Estimates from a network trained on simulations for real and hypothetical materials:

a-Pr2O3 gate dielectric on GaN / ML-r2SCAN with hybrid band edges (remark: a learned potential made the glass; this method failed a lab check; 4f levels left out) / electron barrier height: 1.36 eV
tetragonal MgHf4Zn (#123), (112) surface plane / ML-r2SCAN meta-GGA / work function: 4.01 eV
trigonal AgScP2Se6 (#163), Se-site Sb (Sb_Se), under the most favorable growth conditions for the defect / ML-r2SCAN+rVV10 with HSE06 band edges (remark: further charges may be stable) / energy of defect formation with the Fermi level at the gap centre: 1.72 eV
tetragonal Mg4Sc6Cu10Ni3Ag3 (#123), (100) surface plane / ML-r2SCAN meta-GGA / fluorine adsorption energy calculated with the r²SCAN functional: -2.72 eV